Task: estimate the ML-r2SCAN meta-GGA result for Na2KLuF6 (Fm-3m).
Answer: electron effective mass m* 0.58 m0

Task: estimate the ML-r2SCAN meta-GGA result for Tl2TiF8 (C2/m).
Answer: electron effective mass m* 1.40 m0

Q: What does ML-HSE06 with spin-orbit coupling where it matters, over all directions give for InAlF6 (R-3)?
A: The electron effective mass m* is 0.59 m0.

Q: What does ML-r²SCAN+rVV10 give for U3Sn3P12S40 (P31m)?
A: The electron effective mass m* is 5.9 m0.

Task: estimate the ML-r²SCAN+U result for LiCuCrCl6 (C2).
Answer: electron effective mass m* 10.2 m0

Q: What does ML-r²SCAN+U give for Ti2Sn2Pb3O11 (Pnma)?
A: The electron effective mass m* is 1.05 m0.

Q: What does ML-r2SCAN meta-GGA give for Na2Ga2O2SeS (Pm)?
A: The electron effective mass m* is 0.30 m0.

Q: What does ML-r2SCAN meta-GGA give for Fr2NaMgZnF7 (Cm)?
A: The electron effective mass m* is 0.45 m0.

Q: What does ML-r²SCAN+U give for Ni3Mn4Si3O12Te (P-43n)?
A: The electron effective mass m* is 1.47 m0.

Task: estimate the ML-r²SCAN+rVV10 result for C5H13AsN2O2 (Pmn2_1).
Answer: electron effective mass m* 2.24 m0

Task: estimate the ML-HSE06 with spin-orbit coupling where it matters, over all directions result for ZnAlAsTe (R3m).
Answer: electron effective mass m* 0.176 m0

Task: estimate the ML-r²SCAN+rVV10 result for C7H13Cl2N3O2 (P2_1).
Answer: electron effective mass m* 8.0 m0